Task: estimate the ML-r2SCAN+rVV10 result for Rb3SiPo3 (space group #12).
Answer: hole mass (along c) 1.20 m_e